Surrogate-model predictions

Within surrogate r2SCAN+rVV10, P-3m1 SiTe2(0001) on P63/mcm Zr5Al3C(10-10) is found to have an ideal work of separation of 2.25 J m⁻². Within surrogate r2SCAN+rVV10, the Bi(011̄2)/BaMgF₄(010) interface (remark: this method failed a lab check: work of separation) is found to have an ideal work of separation of 0.22 J m⁻².